Estimates for ideal, clean interfaces

C40 TaGe2(10-11) with a fcc Pt(111) overlayer was studied in surrogate r²SCAN+rVV10, where its work of separation equals 3.9 J/m².

Within surrogate r²SCAN+rVV10, cubic NaCl(110) with a tetragonal CoPt(100) overlayer (remark: this method failed a lab check: work of separation) is found to have a work of separation of 0.9 J/m².

Pnma PbBr2(001) on Fm-3m K2SiF6(111) was studied in surrogate r²SCAN+rVV10, where its work of separation equals 0.2 J/m².

cubic LaSn3(100) with a cubic TiC(100) overlayer was studied in surrogate r²SCAN+rVV10, where its work of separation equals 1.6 J/m².

orthorhombic SrHfO3(001) with a cubic YZn(110) overlayer was studied in surrogate r²SCAN+rVV10 (remark: this method failed a lab check: work of separation), where its work of separation equals 1.6 J/m².

Within surrogate r²SCAN+rVV10, cubic PbTe(110) with a β′-NbRu(111) overlayer (remark: this method failed a lab check: work of separation) is found to have a work of separation of 2.2 J/m².

tetragonal MnGa(001) with a C15 ScNi2(100) overlayer was studied in surrogate r²SCAN+rVV10, where its work of separation equals 3.7 J/m².

Within surrogate r²SCAN+rVV10, R32 Ni3Se2(01-12) on P63mc InN(11-20) (remark: this method failed a lab check: work of separation) is found to have a work of separation of 0.8 J/m².

Within surrogate r²SCAN+rVV10, P42/mnm CrO2(110) on P-4m2 CdZnTe2(112) [zincblende (110)] (remark: this method failed a lab check: work of separation) is found to have a work of separation of 1 J/m².

Within surrogate r²SCAN+rVV10, P-6m2 NbN(10-10) on Pm-3m ScPd3(100) is found to have a work of separation of 3.1 J/m².

Within surrogate r²SCAN+rVV10, Cmcm ScGe(010) on Pm-3m PdCu3(100) is found to have a work of separation of 2.8 J/m².

tetragonal FePt(100) with a hexagonal MoN(10-11) overlayer was studied in surrogate r²SCAN+rVV10, where its work of separation equals 4.5 J/m².

Within surrogate r²SCAN+rVV10, orthorhombic BaH2(100) with a hexagonal TaB2(10-11) overlayer (remark: this method failed a lab check: work of separation) is found to have a work of separation of 1.7 J/m².

Within surrogate r²SCAN+rVV10, orthorhombic GeAsSe(001) with a CsCl-type YbIn(100) overlayer (remark: this method failed a lab check: work of separation) is found to have a work of separation of 1.8 J/m².

Im-3m Nb(100) on I4/mmm Dy2O2Te(103) was studied in surrogate r²SCAN+rVV10 (remark: this method failed a lab check: work of separation), where its work of separation equals 2 J/m².

Within surrogate r²SCAN+rVV10, cubic GaSb(110) with an orthorhombic Pd3B(001) overlayer (remark: this method failed a lab check: work of separation) is found to have a work of separation of 1.9 J/m².

B2 PrMg(100) with a hexagonal LiPd(10-10) overlayer was studied in surrogate r²SCAN+rVV10, where its work of separation equals 2.8 J/m².

Within surrogate r²SCAN+rVV10, tetragonal MnPd(101) with a hexagonal Co(0001) overlayer is found to have a work of separation of 3.5 J/m².

tetragonal Co2B(101) with a L12 ScRh3(100) overlayer was studied in surrogate r²SCAN+rVV10, where its work of separation equals 4.5 J/m².

antiperovskite Ti3AlN(110) with a hexagonal Zr(10-11) overlayer was studied in surrogate r²SCAN+rVV10, where its work of separation equals 4 J/m².

Fm-3m AgBr(100) on Fm-3m SnTe(100) was studied in surrogate r²SCAN+rVV10, where its work of separation equals 0.5 J/m².

Within surrogate r²SCAN+rVV10, orthorhombic LaYO3(100) with a tetragonal Cu2CdGeSe4(001) overlayer is found to have a work of separation of 0.8 J/m².

hexagonal Ho(10-10) with an orthorhombic Y3Ge5(001) overlayer was studied in surrogate r²SCAN+rVV10, where its work of separation equals 2.6 J/m².

Within surrogate r²SCAN+rVV10, tetragonal TaAs(103) with a hexagonal Ru(0001) overlayer is found to have a work of separation of 3.4 J/m².

fcc Au(100) with an orthorhombic MoP2(111) overlayer was studied in surrogate r²SCAN+rVV10, where its work of separation equals 2.2 J/m².

trigonal HfSe2(0001) with an orthorhombic Nb5B6(010) overlayer was studied in surrogate r²SCAN+rVV10 (remark: this method failed a lab check: work of separation), where its work of separation equals 1.8 J/m².

tetragonal MgF2(100) with a tetragonal Ti5Si4(001) overlayer was studied in surrogate r²SCAN+rVV10 (remark: this method failed a lab check: work of separation), where its work of separation equals 0.8 J/m².

Within surrogate r²SCAN+rVV10, cubic LiBr(110) with a cubic GaAs(110) overlayer is found to have a work of separation of 0.6 J/m².

tetragonal SrGa4(103) with a hexagonal Ta4AlC3(0001) overlayer was studied in surrogate r²SCAN+rVV10, where its work of separation equals 3.1 J/m².

C49 ZrSi2(001) with an anti-ThCr2Si2-type Gd2BiO2(101) overlayer was studied in surrogate r²SCAN+rVV10, where its work of separation equals 1.3 J/m².

MAX-phase Zr2InN(0001) with a monoclinic CoGe(110) overlayer was studied in surrogate r²SCAN+rVV10, where its work of separation equals 4.4 J/m².

fluorite CaF2(110) with a cubic BaMoO3(110) overlayer was studied in surrogate r²SCAN+rVV10 (remark: this method failed a lab check: work of separation), where its work of separation equals 1.2 J/m².